# Output of a DFT surrogate (not first-principles results)

Crystal	Space group	Case	Functional	Remark	Result
Al2O3–Na2O–HfO2 glass (75 mol% Al2O3, 10.2 mol% Na2O, 14.8 mol% HfO2)	-	-	ML-r2SCAN meta-GGA	a learned potential made the glass	ε_s 9.1
NbHf2Ca7N9	No. 1	neutral Nb vacancy, Nb-rich	ML-r2SCAN meta-GGA	-	formation enthalpy 9.19 eV
amorphous HfSiO4–crystalline NbHfN2 interface, interfacial oxygen 7 nm⁻²	-	-	ML-r2SCAN meta-GGA	a learned potential made the glass; this method failed a lab check	effective gate work function φ_m,eff 5.07 eV
S in Co at 450 K	-	-	ML-r2SCAN meta-GGA	-	free energy change per solute atom on segregation from the bulk to grain boundaries -1.09 eV